According to ML-r2SCAN+rVV10 with HSE06 band edges, a Se-for-S substitution in NaBa3SbS6 (space group R-3c, rhombohedral) (in the growth that favours it most) (remark: further charges may be stable) has a formation energy with Fermi level in mid gap of 0.40 eV.
At the ML-r2SCAN+rVV10 level, Sb(0001) (R-3m) on top of CrSi2(10-10) (P6222) (remark: this method failed a lab check) shows a work of separation of 1.63 J/m².
At the ML model of a learned potential level, amorphous As21Sb10S57Se12 shows a density of 3.35 g/cm³.
According to an ML model of a dielectric-dependent hybrid + SOC, the β-Al0.5In0.25Ga1.25O3–β-Al1.25Ga0.75O3 heterointerface (substrate: β-Al1.25In0.25Ga0.5O3(001)) (remark: this method failed a lab check) has a hole barrier from the first layer into the second of 0.29 eV.
According to ML-DFT (r2SCAN), the Cu(Te) alloy at 650 K has a free energy of segregation to grain boundaries of -0.94 eV.
At the ML-r2SCAN+rVV10 level, Pm-3m BaNbO3(100) on I4/mmm Sr3Ti2O7(001) (remark: this method failed a lab check) shows a work of separation of 2.40 J/m².
According to ML-hybrid DFT (HSE06), a-Al0.48Si0.44Y0.08Ox (remark: a learned potential made the glass) has a predicted gap with tail states of 5.66 eV.
According to ML-DFT (r2SCAN), NbCr2Ir (space group P4/mmm, tetragonal) has a plasma frequency of 4.28 eV.
According to ML-r2SCAN with HSE06 band edges, WB on top of GaSb(100) (remark: this method failed a lab check) has an electron barrier of 0.36 eV.
At the ML-r2SCAN with HSE06 band edges level, a Ni-for-Ti substitution in Ca2Ti3O8 (space group C2/m, monoclinic) (in the growth that favours it most) (remark: further charges may be stable) shows a formation energy with Fermi level in mid gap of 0.81 eV.
At the ML-r2SCAN+rVV10 level, CaSe(100) (Fm-3m) on top of Pr2O2Se(0001) (P-3m1) (remark: this method failed a lab check) shows a work of separation of 0.76 J/m².
At the ML-DFT (r2SCAN) level, HoNiAs (space group P63/mmc, hexagonal) shows a phonon-limited resistivity at 300 K of 34.6 μΩ cm.
At the ML-DFT (r2SCAN) level, a neutral N-site vacancy in Ca3BN3 (space group P63/mmc, hexagonal) (N-rich) shows a formation energy of 3.17 eV.
According to ML-DFT (r2SCAN), a (10-10)-oriented surface of Sc3SiN2 (space group P63/mmc, hexagonal) has a surface energy of 1.37 J/m2.
According to ML-DFT (r2SCAN), Hf5ZnBi3 (space group P63/mcm, hexagonal) (remark: without LO-TO splitting) has a highest zone-center phonon frequency of 210 cm-1.
According to ML-r2SCAN+U+rVV10, Cs6U3I15Br2Cl (space group P21/m) has a hole mass of 9.0 m_e.
According to ML-DFT (r2SCAN), Mg2Pt4InBi (space group P4/mmm) has a predicted band gap of 0.00 eV.
At the ML-DFT (r2SCAN) level, the (001) surface of BaMnSb2 (space group I4/mmm) shows a work function of 4.69 eV.
According to ML-r2SCAN+rVV10, Li2Cd3Se4 (space group P-43m, cubic) has a static dielectric constant of 9.1.
According to ML-DFT (r2SCAN), amorphous Ni78Si18Te4 oxide (remark: a learned potential made the glass) has a static dielectric constant of 10.3.
According to ML-DFT (r2SCAN), amorphous Ge72Ca28 oxide (remark: a learned potential made the glass) has a formation energy of -2.37 eV/atom.
At the ML-r2SCAN+rVV10 level, amorphous Zr36Sc25La20Hf19 oxide (remark: a learned potential made the glass) shows a formation energy of -3.75 eV/atom.
At the ML-r2SCAN with HSE06 band edges level, a Ce-for-Na substitution in sodium sulfite (space group P21/c, monoclinic) (remark: further charges may be stable) shows a transition level above valence band (0/-1) of 4.83 eV.
At the ML-HSE06 + SOC level, the GaAs–In0.125Al0.6875Ga0.1875As0.875P0.125 heterointerface (substrate: GaP(110)) (remark: this method failed a lab check) shows an electron barrier from the first layer into the second of -0.32 eV.